Within ML-r2SCAN meta-GGA, Ge dissolved in Cu at 600 K is found to have a grain boundary segregation free energy of -0.39 eV. amorphous SiO₂-HfO₂-Ta₂O₅ (molar ratio 78.9:15.8:5.3) was studied in ML-HSE06 hybrid DFT (remark: a learned potential made the glass), where its estimated E_g including tail states equals 5.47 eV. Within ML-r2SCAN meta-GGA, Sr₂PtO₄ (space group Cmce, No. 64) (remark: without LO-TO splitting) is found to have a highest phonon wavenumber at q = 0 (without LO–TO splitting) of 683 cm-1. Within ML-r²SCAN+rVV10, a TiIr₃ (100)/AlGaN₂ (100) [wurtzite (11-20)] junction (remark: this method failed a lab check) is found to have an interface separation energy of 3.62 J/m^2. the TcMn–HfSiO₄ interface was studied in ML-r2SCAN meta-GGA (remark: a learned potential made the glass; this method failed a lab check), where its effective work function of the metal on the dielectric equals 4.32 eV. Within ML-r²SCAN+rVV10, an AlInAs₂ (100) [zincblende (110)]/La₄Ti₃O₁₂ (101̄4) junction (remark: this method failed a lab check) is found to have an interface separation energy of 1.40 J/m^2. The (0001) surface of TlLaTe2 (space group P63/mmc) was studied in ML-r²SCAN+rVV10, where its E_vac − E_VBM equals 4.30 eV. Fe₁₃AlSn₂ (space group I4̄m2, No. 119) was studied in ML-r2SCAN meta-GGA, where its E_form equals 0.02 eV per atom.